Predictions of a model fitted to DFT for materials that may not exist.

ML-DFT-r2SCAN predicts that Ge2 Ni2 Zn1 (P-3m1, no. 164) has an interband ε2 (1.5 eV) of 22.6.